# Estimates from a network trained on simulations for materials that may not exist

When a (110) slab of Ti₂SiO₆ [#136] is calculated with ML-r²SCAN, the E_vac − E_VBM is 7.8 eV.